1. ordered ZnSn0.5Si0.5Sb2 in I-4, migration of the Zn vacancy, ion charge: 2, path: the easiest: ML-HSE06 on a learned potential's paths diffusion energy barrier 1.43 eV